Surrogate-model predictions (not calculations).

| Formula | Symmetry | Functional | ρλ [×10⁻¹⁶ Ω m²] |
|---|---|---|---|
| Pd8BiAs2 | P-1 | ML-r2SCAN | 18.6 |
| Pd4Au4Cd | No. 139 | ML-r2SCAN | 11.8 |
| Hf2GeBi2RuAu9 | No. 1 | ML-r2SCAN | 23.4 |
| Fe8Co2Ni | No. 12 | ML-r2SCAN | 10.7 |
| Ca8Ir2Pd | No. 8 | ML-r2SCAN | 31.9 |
| MoPd8Pt2 | No. 2 | ML-r2SCAN | 14.7 |
| CaIn8 | I4/mmm | ML-r2SCAN | 13.5 |
| Ni2Co | No. 63 | ML-r2SCAN | 7.0 |
| Zr3AuC | No. 140 | ML-r2SCAN | 22.5 |
| LaIrV6 | P4/mmm | ML-r2SCAN | 16.6 |
| Sr2PtPBi2 | No. 47 | ML-r2SCAN | 30.2 |
| Ba3Ni6OsB2 | No. 166 | ML-r2SCAN | 23.1 |
| LaMg3Co7Pt | No. 12 | ML-r2SCAN | 18.8 |
| La24Zr5Ga7Bi6 | No. 162 | ML-r2SCAN | 42.5 |
| W2MnN2 | Immm | ML-r2SCAN | 14.1 |
| ordered Ca0.5Sr0.5Mg2Pt | No. 38 | ML-r2SCAN | 17.2 |
| MgLa19 | No. 123 | ML-r2SCAN | 21.6 |
| LaCa6Sn2 | No. 12 | ML-r2SCAN | 53.5 |
| Ba4SiP | No. 123 | ML-r2SCAN | 59.4 |
| SrNiOIn | No. 160 | ML-r2SCAN | 18.9 |
| Mg3Ti4Cu4Ni4Pt | No. 2 | ML-r2SCAN | 18.2 |
| Ti2Ta3Rh | No. 12 | ML-r2SCAN | 12.3 |
| Ti2Mo4Ge3C3 | No. 72 | ML-r2SCAN | 15.3 |
| Zn4Ge | No. 87 | ML-r2SCAN | 7.6 |
| Ba2AgZn3Pd4 | P-4m2 | ML-r2SCAN | 22.7 |
| Mn2(TiO4)3 | No. 167 | ML-r2SCAN+U | 98 |
| Ho5FeNiBi4 | No. 216 | ML-r2SCAN | 54.1 |
| Ca4P2As | No. 139 | ML-r2SCAN+rVV10 | 30.0 |
| La6Sc2Bi3Sb11 | No. 193 | ML-r2SCAN+rVV10 | 54.0 |
| Cr3ScS4 | No. 65 | ML-r2SCAN | 25.9 |
| SrEr6Al2 | No. 12 | ML-r2SCAN | 35.3 |
| ZrNi2Ru | No. 123 | ML-r2SCAN | 9.6 |